Q: What does ML-HSE06 hybrid DFT give for La1 N1 O3 Se1 (No. 29)?
A: The static εr is 12.

Task: estimate the ML-r2SCAN+U+rVV10 and HSE06 result for Mg(H2AsO4)2·2H2O (P21/c).
Answer: static εr 5.5

Q: What does ML-r2SCAN and HSE06 give for CsNbP2S7 (C2)?
A: The static εr is 9.

Task: estimate the ML-r2SCAN meta-GGA result for Na3 O8 Ta1 (No. 121).
Answer: static εr 10

Q: What does ML-r2SCAN+U and HSE06 give for Cr1 Ni8 O32 Rh15 (No. 8)?
A: The static εr is 10.

Q: What does ML-r2SCAN meta-GGA give for Cs1 H6 Ir1 Mn1 (No. 129)?
A: The static εr is 8.

Q: What does ML-r2SCAN meta-GGA give for Ba4 Hf3 O10 (No. 146)?
A: The static εr is 32.

Task: estimate the ML-r2SCAN and HSE06 result for Na2PSeS2 (C2/m).
Answer: static εr 7

Q: What does ML-HSE06 hybrid DFT give for CaTiO3 (R-3)?
A: The static εr is 20.

Q: What does ML-r2SCAN0 give for double perovskite Sr₂CaWO₆ (No. 14)?
A: The static εr is 19.

Task: estimate the ML-r2SCAN+D4 result for As1 B1 O3 (No. 7).
Answer: static εr 5.3

Q: What does ML-r2SCAN and r2SCAN+rVV10 give for F7 K1 O4 Re2 (No. 13)?
A: The static εr is 5.5.

Q: What does ML-HSE06 hybrid DFT give for MgY2O4 (Pnma)?
A: The static εr is 17.

Q: What does ML-r2SCAN+U, with HSE06's ε∞ give for Cr1 Cs1 O4 Tl1 (No. 11)?
A: The static εr is 11.

Task: estimate the ML-r2SCAN+U and PBEsol+U result for CaMnO(SeO3) (C2).
Answer: static εr 9

Q: What does ML-r2SCAN meta-GGA give for Rb2BaNp2O7 (I4/mmm)?
A: The static εr is 17.

Q: What does ML-PBEsol+U give for Cl4 F6 Mn1 V3 (No. 139)?
A: The static εr is 8.

Task: estimate the ML-r2SCAN+U and HSE06 result for Sr2In3Mo2Se6O5 (P2221).
Answer: static εr 13

Q: What does ML-r2SCAN+U+rVV10 and HSE06 give for C₄H₂₀MnN₂O₁₀S₂ (No. 2)?
A: The static εr is 5.1.

Task: estimate the ML-r2SCAN and r2SCAN+rVV10 result for Ba1 Cu1 Pb1 Se4 Sn1 (No. 5).
Answer: static εr 30

Task: estimate the ML-r2SCAN and r2SCAN+rVV10 result for Mo1 S2 Se4 W2 (No. 156).
Answer: static εr 12

Task: estimate the ML-r2SCANh result for C13H11NO4 (P-1).
Answer: static εr 4.1

Q: What does ML-r2SCAN meta-GGA give for Dy1 Li1 Se2 (No. 166)?
A: The static εr is 19.

Task: estimate the ML-PBEsol+U result for Ba3 Hf3 O11 V2 (No. 40).
Answer: static εr 21

Task: estimate the ML-r2SCAN meta-GGA result for Bi1 Na1 O8 S2 (No. 11).
Answer: static εr 14

Q: What does ML-r2SCAN+U and HSE06 give for Cu2TiTa3O11 (Cc)?
A: The static εr is 53.

Task: estimate the ML-r2SCAN and r2SCAN+rVV10 result for Ag1 La1 Te2 (No. 164).
Answer: static εr 19

Task: estimate the ML-r2SCAN meta-GGA result for Cu1 Mo2 O8 Tm1 (No. 15).
Answer: static εr 20

Q: What does ML-r2SCAN0 give for Dy₂O₃ (dysprosia) (No. 62)?
A: The static εr is 22.

Task: estimate the ML-r2SCAN meta-GGA result for B8SbAs7 (P1).
Answer: static εr 10

Task: estimate the ML-r2SCAN meta-GGA result for Ga2 O5 Si1 (No. 36).
Answer: static εr 8

Task: estimate the ML-r2SCAN meta-GGA result for Rb₂W₂O₇ (rubidium ditungstate) (No. 14).
Answer: static εr 15